Estimated by a model fitted to DFT

When P at a site normally held by O paired with C at a site normally held by Hf at nearest-neighbour distance in HfO2 in Pca21 is calculated with ML-predicted HSE06 (remark: shallow levels aren't counted), the ε(+3/+1) above the valence band maximum is 2.85 eV.